These calculated values have been blurred a little, so none is exact

With approximate HSE06, we obtain for the (Ti_Al + Sc_Al) complex in aluminum nitride a complex binding energy (positive = bound) for n-type limit, EF = Ec of 0.15 eV.

Calculations on a pair made of a substitutional vanadium impurity at the silicon site and a substitutional beryllium impurity at the silicon site in 4H-silicon carbide (space group P6_3mc, hexagonal) with approximate HSE06 yield a complex binding energy (positive = bound) for Be_Si^-2 + vanadium_Si^0 ⇌ (Be_Si-vanadium_Si)^-2 of 0.44 eV.

With approximate HSE06, we obtain for S on O's site next to Ta on Hf's site in monoclinic HfO2 (space group P21/c) (remark: a level of S_O–Ta_Hf may be missing) a complex binding energy (positive = bound) for S_O^0 + Ta_Hf^-1 ⇌ (S_O-Ta_Hf)^-1 of 0.47 eV.